Rough figures, taken from calculations and perturbed at random.

Within approximate PBE0, the (+3/+1) defect level above the top of the valence band for B on Si's site next to C on O's site in alpha-quartz SiO2 (P3221) (remark: B_Si–C_O(+3) may not be converged; the host may rearrange around B_Si–C_O(+3)) comes to about 1.72 eV.
For the association energy (Y_Ca^{+1} + Y_Ca^{+1} ⇌ (Y_Ca-Y_Ca)^{+2}, energy cost of separating the pair) of the Y–Y complex (Y_Ca–Y_Ca) in calcium difluoride (CaF2) (No. 225), approximate HSE yields about -0.8 eV.
What does approximate r²SCAN give for the highest transition-state energy among solute hops of migration of the Si_Y–Va_Y pair in rhombohedral yttrium oxide fluoride (2- charge state)? about 1.90 eV.
If approximate PBE0 is used for the Zr–H complex (Zr_Hf–H_i) in monoclinic hafnium(IV) oxide, the resulting association energy (Zr_Hf^{0} + H_i^{+1} ⇌ (Zr_Hf-H_i)^{+1}, energy cost of separating the pair) is about -0.22 eV.
At the approximate HSE level, the valence-band edge of In0.5Al0.5As above that of In0.5Ga0.5As for the interface between In0.5Al0.5As and the In0.5Ga0.5As(001) substrate is -0.09 eV.
Our approximate r²SCAN estimate of the association energy (P_S^{-1} + Va_Mo^{-1} ⇌ (P_S-Va_Mo)^{-2}, energy cost of separating the pair) for the P–vacancy complex (P_S–Va_Mo) in molybdenite (moly disulfide) (No. 194) (remark: P_S–v_Mo can rearrange into a lower defect) is 0.43 eV.
Based on approximate HSE, the metastable (+1/0) defect level above the top of the valence band for the Ga–H complex (Ga_Mg–H_i) in rock-salt magnesium monoxide is estimated at 3.73 eV.
Next is O as an interstitial at the interface of Si on Si0.75Ge0.25(001) (0.83×10¹⁴ per cm²) (remark: the alloy is an ordered stand-in; a nearly equal site gives another shift), where approximate r²SCAN puts the E(solute at interface) − E(solute in bulk Si0.75Ge0.25) at -0.1 eV.
Based on approximate r²SCAN, the minimum energy found with respect to the nearest pair for charge +2 and defect–defect distance 4.14 Å for the F–F complex (F_O–F_O) in hafnon (hafnium(IV) silicate) is estimated at -0.07 eV.
If approximate r²SCAN is used for Ag migration by the vacancy mechanism in Pt (Fm-3m, fcc, on Pt's site, paired with a vacancy of Pt), the resulting solute-vacancy binding energy (positive = attractive) is about -0.01 eV.
Using approximate HSE, we find that the association energy (neutral pair from neutral constituents, energy cost of separating the pair) for P on C's site next to P on C's site in 4H-SiC (P63mc) is about -0.6 eV.
Approximate r²SCAN segregation energy at the most favourable site for the Ir host with Y solute at T = 450 K: -1.85 eV.
Q: What is the approximate r²SCAN (+2/+1) defect level above the top of the valence band for As on B's site next to As on B's site in cubic BAs (F-43m)? A: 0.4 eV.
If you need the valence-band edge of In0.625Ga0.375P above that of AlAs0.6875P0.3125 for the In0.625Ga0.375P/AlAs0.6875P0.3125 interface (substrate: GaAs(001)), approximate HSE06+SOC gives about 0.17 eV.
Approximate r²SCAN barrier to migration along the (0 0 1) plane for migration of the Zn_La–Va_La pair in hexagonal lanthanum sesquioxide (4- charge state) (remark: The guest and the vacancy have formal charges of one sign, so they may repel, and be kept together only by the definition): about 1.66 eV.
With approximate r²SCAN+rVV10, the ideal work of separation for Ti-terminated 211 MAX-type Ti2AlC(0001) with a TiN(001) overlayer is 2.60 J/m^2.
